* Fe₈In (No. 148): ML-r2SCAN+rVV10 largest atomic magnetic moment 2.80 μ_B